Crystal, Functional, Remark, Barrier height ΦBn [eV]
P-3m1 titanium diselenide (0001)/R-3m boron subphosphide (0001) interface, ML-r2SCAN+rVV10 with HSE06 band edges, this method failed a lab check, 0.79
Pm-3m Ti3AlC (111)/I-42d CuPN2 (100) interface, ML-r2SCAN+rVV10 with HSE06 band edges, this method failed a lab check, 1.91
I4/mmm tungsten disilicide (001)/R3c BBO (11-20) interface, ML-r2SCAN+rVV10 with HSE06 band edges, this method failed a lab check, 2.04
P42/mnm iridium oxide (100)/I-42d silver aluminum selenide (110) interface, ML-r2SCAN+rVV10 with HSE06 band edges, this method failed a lab check, 1.35
P4/mmm CoPt (100)/C2/c lutetium niobate (010) interface, ML-r2SCAN+rVV10 with HSE06 band edges, this method failed a lab check, 0.78
"Pnma SRO (100)/P-3m1 lanthanum oxide (0001) interface, coincidence cell 3", ML-r2SCAN+rVV10 with HSE06 band edges, this method failed a lab check, 2.92
Cmce Ga(111) on I-42d ZnGeAs2(100), ML-r2SCAN+rVV10 with HSE06 band edges, this method failed a lab check, 0.75
R-3m antimony (0001)/Pnma barium hydride (001) interface, ML-r2SCAN+rVV10 with HSE06 band edges, this method failed a lab check, 2.56
Pnma chrome carbide (001)/Pnma yttrium scandate (100) interface, ML-r2SCAN+rVV10 with HSE06 band edges, this method failed a lab check, 2.15
Fm-3m PtIn2 (111)/P42/nmc hafnium oxide (001) interface, ML-r2SCAN+rVV10 with HSE06 band edges, this method failed a lab check, 1.50
Fddd titanium disilicide (001)/R-3 bismuth triiodide (0001) interface, ML-r2SCAN+rVV10 with HSE06 band edges, this method failed a lab check, -0.25
Fdd2 Y3Ge5 (011)/I-43d bismuth germanate (110) interface, ML-r2SCAN+rVV10 with HSE06 band edges, this method failed a lab check, 1.68